Estimated by a model fitted to DFT

Q: What does surrogate HSE06 give for substitutional vanadium on the Si site neighboring the Na interstitial in 3C-SiC (remark: shallow levels aren't counted)?
A: The (+1/0) donor level above the valence band is 1.37 eV.

Q: What does ML-predicted HSE06 give for the Fe-Li pair (FeAl–LiAl) in wurtzite AlN (remark: shallow levels aren't counted)?
A: The (0/-1) acceptor level above the valence band is 1.14 eV.